Machine-learning estimates, not calculations

| formula | theory | remark | result |
|---|---|---|---|
| Pm-3m SrTl(110) on Pm-3m PrCd(110) | surrogate r2SCAN+rVV10 | - | work of separation per unit area 1.7 J/m² |
| P41212 TeO2(101) on Pnnm CaBr2(110) | surrogate r2SCAN+rVV10 | - | work of separation per unit area 0.3 J/m² |
| P41212 TeO2(110) on R-3m SrCN2(11-20) | surrogate r2SCAN+rVV10 | - | work of separation per unit area 1 J/m² |
| I4/mmm K2HgO2(001) on Fm-3m NaH(100) | surrogate r2SCAN+rVV10 | - | work of separation per unit area 0.2 J/m² |
| Pu2C3-type Y2C3(110) on tetragonal Nb5Se4(110) | surrogate r2SCAN+rVV10 | - | work of separation per unit area 1.7 J/m² |
| TiAl3-type NbGa3(112) on sulvanite-type Cu3VSe4(110) | surrogate r2SCAN+rVV10 | this method failed a lab check: work of separation | work of separation per unit area 1.2 J/m² |
| Pbcn Mo2C(010) on P4/ncc Sr3SiO5(110) | surrogate r2SCAN+rVV10 | this method failed a lab check: work of separation | work of separation per unit area 1.8 J/m² |
| tetragonal Hf3Te2(001) on tetragonal SrMoO4(001) | surrogate r2SCAN+rVV10 | this method failed a lab check: work of separation | work of separation per unit area 0.4 J/m² |
| hexagonal TiB2(0001) on rhombohedral B6As(0001) | surrogate r2SCAN+rVV10 | this method failed a lab check: work of separation | work of separation per unit area 5.6 J/m² |
| tetragonal CuAu(110) on rhombohedral RbTmS2(0001) | surrogate r2SCAN+rVV10 | this method failed a lab check: work of separation | work of separation per unit area 0.4 J/m² |
| hexagonal Re(0001) on rhombohedral IrF3(10-14) | surrogate r2SCAN+rVV10 | this method failed a lab check: work of separation | work of separation per unit area 3.3 J/m² |
| face-centered cubic Al(110) on cubic KMgF3(100) | surrogate r2SCAN+rVV10 | this method failed a lab check: work of separation | work of separation per unit area 0.4 J/m² |
| monoclinic MoO2(100) on rhombohedral MoS2(0001) | surrogate r2SCAN+rVV10 | this method failed a lab check: work of separation | work of separation per unit area 0.6 J/m² |
| AgMg(110) coating on NaF(110) | surrogate r2SCAN+rVV10 | this method failed a lab check: a work of adhesion's change between two substrates | interface separation energy 0.8 J/m² |
| Pnma Ni2Si(001) on Pm-3m ScAl3(110) | surrogate r2SCAN+rVV10 | - | work of separation per unit area 3.5 J/m² |
| Pbca PdSe2(001) on F-43m ZnTe(110) | surrogate r2SCAN+rVV10 | - | work of separation per unit area 0.2 J/m² |
| Tl(0001) on KCl(110) (rock salt structure) | surrogate r2SCAN+rVV10 | this method failed a lab check: a work of adhesion's change between two substrates | interface separation energy 0.3 J/m² |
| I41md TaAs(001) on Fm-3m ScSe(100) | surrogate r2SCAN+rVV10 | - | work of separation per unit area 2 J/m² |
| orthorhombic Ti3B4(001) on cubic Si(111) | surrogate r2SCAN+rVV10 | this method failed a lab check: work of separation | work of separation per unit area 3.3 J/m² |
| body-centered cubic Nb(100) on inverse perovskite Ti3AlN(100) | surrogate r2SCAN+rVV10 | - | work of separation per unit area 3.6 J/m² |
| face-centered cubic Pd(100) on tetragonal Ni3P(100) | surrogate r2SCAN+rVV10 | - | work of separation per unit area 3.6 J/m² |
| trigonal Ta2C(01-11) on NaCl-type LiI(100) | surrogate r2SCAN+rVV10 | this method failed a lab check: work of separation | work of separation per unit area 0.6 J/m² |
| A15 Nb3Au(100) on layered perovskite Ca3Ti2O7(110) | surrogate r2SCAN+rVV10 | this method failed a lab check: work of separation | work of separation per unit area 2.1 J/m² |
| rhombohedral InF3(10-14) on cubic Sc4C3(100) | surrogate r2SCAN+rVV10 | - | work of separation per unit area 3.3 J/m² |